Machine-learning estimates for real and hypothetical materials (not first-principles results):

We ran ML-r2SCAN meta-GGA on Y12Mg48Fe9Ge3Ir2 [P4/mmm, no. 123] and found that its elastic constant C66 is 39.8 GPa.

When BaCaZnC2O6F2 [C2/m, no. 12] is calculated with ML-r2SCAN meta-GGA, the elastic constant C66 is 37.6 GPa.

When Hf3MnCo2 [P4/mmm] is calculated with ML-r2SCAN meta-GGA, the elastic constant C66 is 74.8 GPa.

We ran ML-r2SCAN meta-GGA on Y4MgIn16Co4Pt2 [P-1, no. 2] and found that its elastic constant C66 is 41.7 GPa.

When KGaCl4 [Pnna, no. 52] is calculated with ML-r²SCAN+rVV10, the elastic constant C66 is 7.7 GPa.

When ordered Rb1.5Li4.5Sn3Se10 [Cmcm, no. 63] is calculated with ML-r²SCAN+rVV10, the elastic constant C66 is 12.0 GPa.

We ran ML-r2SCAN meta-GGA on Sc4InIr3 [P4/mmm] and found that its elastic constant C66 is 54.3 GPa.

When Mg9PdIn2 [P4/mmm] is calculated with ML-r2SCAN meta-GGA, the elastic constant C66 is 32.5 GPa.